Rough figures, taken from calculations and perturbed at random.

For a Sn dopant on a Zn site complexed with H in an interstitial position in ZnO, the approximate DFT (r2SCAN) metastable transition level above valence band (+2/+1) is about 0.20 eV.
The approximate hybrid DFT (HSE06) number for the metastable transition level above valence band (0/-1) of O vacancy in wurtzite BeO (P63mc) is about 9.05 eV.
We report the approximate hybrid DFT (HSE06) metastable transition level above valence band (+1/0) for an In dopant on a Hf site complexed with a S dopant on an O site in m-HfO₂ (remark: a level of In_Hf–S_O may be missing) as 2.74 eV.
[approximate DFT (r2SCAN)] The metastable transition level above valence band (0/-1) for a Ge dopant on a Si site in beta-Si₃N₄ is 5.2 eV.
For the metastable transition level above valence band (0/-1) for a Si dopant on a B site in BN (F4̄3m, #216), the approximate PBE0 value is 6.29 eV.
For a system consisting of H in an interstitial position in h-BN, the approximate DFT (r2SCAN) metastable transition level above valence band (+1/0) is 2.47 eV.
